Approximate values: calculated results with some random noise added.

Checked the approximate DFT (r2SCAN) relative energy of the interface interstitial (main interface site as zero) for interstitial H at the In$_{0.5}$Ga$_{0.5}$P/GaAs(001) interface (1.56 x 10^14 cm^-2) and got 0.01 eV.
Question: For vacancy-mediated N diffusion on the Si sublattice in 4H-SiC (doubly negative, unpaired electrons: 1), what is the migration barrier within the (0 0 1) plane in approximate hybrid DFT (HSE06)? Answer: 5.7 eV.
The value we adopt for the approximate r2SCAN (VASP, unrelaxed, k points: 4) change in electron Schottky barrier height of the P_Ge defect at film site 3 of Ge/a-Ti$_{0.50}$Ge$_{0.50}$ interface sample 1 (coordination environment: 5 Ti, 2 Ge) is 0.0 eV.
If approximate hybrid DFT (HSE06) is used for Ge on Si's site next to interstitial F in diamond cubic Si (Fd-3m), the resulting metastable E$_{c}$ − ε(0/-) is about 0.8 eV.
Approximate dielectric-dependent hybrid+SOC predicts the conduction-band offset (second layer minus the first layer) for the β-(Al$_{0.125}$Ga$_{0.875}$)$_{2}$O$_{3}$/β-AlIn$_{0.5}$Ga$_{0.5}$O$_{3}$ interface, pseudomorphic on β-Al$_{0.25}$Ga$_{1.75}$O$_{3}$(010) to be about 0.0 eV.
[approximate DFT (r2SCAN)] The work of separation W$_{sep}$ without relaxation for largely disordered Lu3Nb on amorphous Al2O3 with 7 O/nm² between them (remark: a learned potential made the glass) is 3.01 J/m^2.
With exchange and correlation described by approximate hybrid DFT (HSE06), the binding energy (positive = bound) for neutral pair from neutral constituents for Mo on the In site complexed with Sn on the In site in bixbyite In$_{2}$O$_{3}$ is about -0.6 eV.
Applied to interstitial Sn in the amorphous film of an a-Ti$_{0.50}$Si$_{0.50}$/Si contact (site 2, 3 Ti and 6 Si neighbors, wide sample 7), approximate HSE06+SOC gives the change in electron Schottky barrier height as about 0.1 eV.
At the approximate HSE06+SOC level, the conduction-band offset (second layer minus the first layer) for the Al$_{0.75}$Ga$_{0.25}$P$_{0.4375}$Sb$_{0.5625}$/AlAsSb (Sb content 68.75%) interface, pseudomorphic on InP(001) is about 0.11 eV.
